formula  symmetry  functional  remark  result
Ti₂FeO (213̄0)  P6₃/mmc  ML-r²SCAN  -  vacuum work function 3.46 eV
LiZrSbS4  Imma  ML-r²SCAN  -  shear elastic modulus 21.8 GPa
Rh₄Pd₂In₂C (110)  I4/mmm  ML-r²SCAN  -  vacuum work function 4.46 eV
amorphous Nb₀.₇₂Si₀.₂₁Te₀.₀₇O₂.₃₆  -  ML-r²SCAN with HSE06's shift  a learned potential made the glass; this method failed a lab check  predicted Tauc gap 4.17 eV